These calculated values have been blurred a little, so none is exact.

Estimated segregation energy per defect for the Ru (11-24) GB with B interstitials at sites 1 and 2 (approximate r²SCAN): about -2.37 eV.
If approximate r²SCAN is used for the Ir Σ3(111) grain boundary with Si substituted at the tight site, the resulting segregation energy per defect is about -0.4 eV.
Our approximate r²SCAN estimate of the segregation energy per defect for a Σ27(115) grain boundary in Rh with O at interstitial site 1 and substitutional Cl at the loose site is about -2.15 eV.
The table lists the approximate r²SCAN (Ansatz, on a learned potential's structure, mesh ang: 32) segregation energy per defect for a 3-fold supercell of the Σ3(112) molybdenum grain boundary containing sulfur in interstice 1 and oxygen in interstice 2 as about -1.0 eV.
Our approximate r²SCAN estimate of the segregation energy per defect for Mo Σ3(110) twist GB with N_i at site 2 is -1.6 eV.
Evaluating the segregation energy per defect for a (10-11) grain boundary in Ru with S substituted at the small-volume site with approximate r²SCAN (Ansatz, relaxing) gives about -1.52 eV.
Checked the approximate r²SCAN (VASP, on a learned potential's structure, cutoff ev: 450, mesh ang: 32, semicore: True) segregation energy per defect for a Σ5(210) Rh grain boundary with B at interstitial site 1 and Si at the loose substitutional site and got about -0.77 eV.
Going by approximate r²SCAN (VASP, on a learned potential's structure, cutoff ev: 450, mesh ang: 32, semicore: True), the segregation energy per defect for a Σ17(530) grain boundary in Mo with O at interstitial site 2 should be -2.40 eV.
